Predictions of a model fitted to DFT for real and hypothetical materials.

NaPO2F2 in #2 by ML-DFT (r2SCAN) → formation energy -2.7 eV/atom
Sr16PbSn7O32 in P2/m, temperature: 300 by ML-DFT (r2SCAN) → mean lattice thermal conductivity with one isotope of each element at 300 K by the Boltzmann equation in r2SCAN 2.7 W/(m K)
ScBO3 (10-11)/orthorhombic perovskite BaTiO3 (100) interface by ML-r²SCAN+rVV10 (remark: this method failed a lab check) → work of separation 1.4 J/m²
In0.3125Ga0.6875As0.75Sb0.25/Hg0.375Zn0.0625Mg0.5625Se heterojunction, strained to GaSb (110) by ML-HSE06 with spin–orbit coupling (remark: this method failed a lab check) → electron barrier from the first layer into the second 0.3 eV
IrGe4 (10-11) on a MgF2 (100) substrate by ML-r²SCAN+rVV10 with HSE06 band edges (remark: this method failed a lab check) → electron barrier 2.7 eV
CuMn2AlSe4 in #121, calculated at 300 K by ML-r²SCAN+rVV10 → isotopically pure lattice thermal conductivity 5 W/(m K)
LiRhS2 in #156, (01-13)-oriented surface by an ML model of the study of adsorption in HSE06 (starting from r²SCAN+rVV10's structures) → adsorption energy of S by HSE06 -0.4 eV
Y6SiAg2Ge3 in #11 by ML-DFT (PBEsol) → phonon-limited resistivity at 300 K 126 μΩ cm